These calculated values have been blurred a little, so none is exact.

When the Si0.5Ge0.5/Si(001) heterostructure with an interfacial Ge or Si atom replaced by Mg (1.69×10¹⁴/cm²) (remark: the alloy is an ordered stand-in) is treated with approximate r²SCAN, the partition energy (inside Si0.5Ge0.5 less inside Si) is -0.66 eV.
With approximate r²SCAN, the transition level above valence band (0/-1) for the O_S-Vac_Mo complex in 2H-molybdenum disulfide (No. 194) is about -0.38 eV.
Method: approximate HSE; property: binding energy (positive if they attract) (Mg_Ga(-1) + Li_i(+1) → Mg_Ga–Li_i(0)); structure: the Mg_Ga-Li_i complex in zincblende gallium arsenide (No. 216); value: 0.72 eV.
The value we adopt for the approximate r2SCAN+rVV10 work of separation of a cubic In2O3(110)/HfO2(110) (Pca21) junction is about 3.03 J/m².
The approximate r2SCAN (VASP, relaxed) number for the segregation energy from the bulk of P for Si in plane 3 (site 1, with 4 Si as neighbours) at a contact of amorphous Ti0.33Si0.67 on Si, sample 4 is about -0.3 eV.
Density functional theory with approximate HSE puts the binding energy (positive if they attract) (between neutral defects) for the Mg_Zr-Vac_O complex in monoclinic zirconia (No. 14) at 6.51 eV.
